compound; symmetry; system; functional; remark; result
Sc2GeO5; P-1, triclinic; -; ML-HSE06; -; predicted energy band gap 5.8 eV
rhombohedral TlBiS2 (10-14) on top of cubic HfO2 (110); -; -; ML-r2SCAN+rVV10; this method failed a lab check; interfacial work of separation 1.0 J/m^2
amorphous Zr61Au20Sc19 oxide; -; -; an ML model of a learned potential; -; density 4.9 g/cm3
MnYAsO; R-3m, rhombohedral; chlorine interstitial defect; an ML model of the study of a defect (r2SCAN, against HSE06's band edges); further charges may be stable; energy of formation of the defect with the Fermi energy at the gap centre, in the growth limit that favours it 2.5 eV
Ga4ZnAs4S(0 1 0) surface; Cm, monoclinic; -; ML-r2SCAN+rVV10; -; surface energy 0.8 J/m^2
HfMo2O8; C2/c; F on O's site, in the growth that favours it most; ML-r2SCAN with HSE06 band edges; further charges may be stable; formation energy with the Fermi level at midgap -0.2 eV
BaTa gate on a-HfO2; -; -; ML-r2SCAN; "a learned potential made the glass; this method failed a lab check"; effective work function (EWF) 3.3 eV
cubic TiIr3 (110) on top of α-SeO2 (100); -; -; ML-r2SCAN+rVV10; this method failed a lab check; interfacial work of separation 2.5 J/m^2
ordered BaCaZnSe1.5S1.5; P-1, triclinic; -; ML-r2SCAN+rVV10; without LO-TO splitting; highest optical phonon frequency at Γ 314 cm^-1
CaZnSe2; P21/m; -; ML-r2SCAN+rVV10; without LO-TO splitting; highest optical phonon frequency at Γ 275 cm^-1
barium palladium arsenide BaPd3As; P4/nmm, tetragonal; -; ML-r2SCAN; -; unscreened plasma frequency 3.1 eV
orthorhombic P (010) on top of α-BaCu2S2 (100); -; -; ML-r2SCAN+rVV10; this method failed a lab check; interfacial work of separation 0.8 J/m^2